# Surrogate-model predictions (not first-principles results)

At the ML-DFT (r2SCAN) level, the point defect v(Pt)× in Ca1 In2 Mg7 N1 Pt1 (space group P4/nmm) (platinum chemical potential at its upper limit) shows a formation energy of 3.40 eV.

At the ML-DFT (r2SCAN) level, the point defect v(Ga)× in Cs1 Ga3 (space group I-4m2) (gallium chemical potential at its upper limit) shows a formation energy of 1.33 eV.

According to ML-r²SCAN+rVV10, the point defect v(S)× in Be1 Mg30 S32 Zn1 (space group I-43m) (sulfur chemical potential at its upper limit) has a formation energy of 4.62 eV.

According to ML-DFT (r2SCAN), a neutral Ca vacancy in Ca3InSn3 (space group Imm2) (Ca-rich) has a formation energy of 1.90 eV.

At the ML-DFT (r2SCAN) level, the point defect v(N)× in B5 C2 K2 N3 (space group C222_1) (nitrogen chemical potential at its upper limit) shows a formation energy of 7.07 eV.

According to ML-DFT (r2SCAN), the point defect v(Te)× in Ni9 Te1 W2 (space group P4/mmm) (tellurium chemical potential at its upper limit) has a formation energy of 0.42 eV.

At the ML-DFT (r2SCAN) level, the point defect v(O)× in silver chromite (AgCrO2) (space group R3m) (oxygen chemical potential at its upper limit) shows a formation energy of 4.15 eV.

At the ML-r²SCAN+rVV10 level, the point defect v(Ag)× in Ag2 Hg1 O4 Sn1 (space group I-42m) (silver chemical potential at its upper limit) shows a formation energy of 0.80 eV.

According to ML-DFT (r2SCAN), the point defect v(N)× in Mn2 N3 Zr1 (space group P6_3/mmc) (nitrogen chemical potential at its upper limit) has a formation energy of 0.96 eV.

At the ML-DFT (r2SCAN) level, the point defect v(O)× in C2 N1 O1 Ti4 (space group P2/m) (oxygen chemical potential at its upper limit) shows a formation energy of 4.98 eV.

According to ML-r²SCAN+U, the point defect v(Sr)× in Mo1 O6 Sr3 (space group R-3) (strontium chemical potential at its upper limit) has a formation energy of 9.06 eV.

At the ML-DFT (r2SCAN) level, the point defect v(Ga)× in Ga2 Hf6 Rh1 (space group P-62m) (gallium chemical potential at its upper limit) shows a formation energy of 3.31 eV.

At the ML-DFT (r2SCAN) level, the point defect v(N)× in N3 Sc2 Ta1 (space group C2/m) (nitrogen chemical potential at its upper limit) shows a formation energy of 3.76 eV.

At the ML-DFT (r2SCAN) level, the point defect v(Ni)× in trinickel silicide (Ni3Si) (space group Pnma) (nickel chemical potential at its upper limit) shows a formation energy of 1.17 eV.

At the ML-r²SCAN+rVV10 level, the point defect v(Hg)× in ordered Hg0.8Cd0.2S (space group P3m1) (mercury chemical potential at its upper limit) shows a formation energy of 1.75 eV.

According to ML-DFT (r2SCAN), the point defect v(Ca)× in Ba2 Ca9 Si6 Sr7 (space group P-4m2) (calcium chemical potential at its upper limit) has a formation energy of 0.51 eV.